Estimated by a model fitted to DFT

At the ML-predicted r2SCAN+rVV10 level, a film of hexagonal AlN(112̄0) on monoclinic Sr₂B₂O₅(101) shows a work of interfacial separation of 1.2 J/m².

According to ML-predicted r2SCAN+rVV10, a film of rhombohedral NaBiO₃(0001) on orthorhombic perovskite BaTiO₃(100) has a work of interfacial separation of 0.9 J/m².

According to ML-predicted r2SCAN+rVV10, a film of tetragonal Sn(110) on B2 HoHg(110) has a work of interfacial separation of 1.8 J/m².

At the ML-predicted r2SCAN+rVV10 level, a film of hexagonal Ti(0001) on cubic K₂SiF₆(111) (remark: this method failed a lab check: work of separation) shows a work of interfacial separation of 0.4 J/m².